Values estimated by a neural network.

Task: estimate the ML-r²SCAN result for P1 Sr2 Zn2 [Immm, No. 71].
Answer: ε_2^inter(2 eV) 10